These calculated values have been blurred a little, so none is exact

With approximate HSE06, we obtain for a nearest-neighbor pair of a F interstitial and Y at a Hf site in monoclinic HfO2 (remark: the host may rearrange around Y_Hf–F_i(-1); Y_Hf–F_i can rearrange into a lower defect; the host may rearrange around F_i(0); F_i can rearrange into a lower defect) a binding energy (positive if they attract) (Y_Hf(-1) + F_i(0) → Y_Hf–F_i(-1)) of 0.49 eV.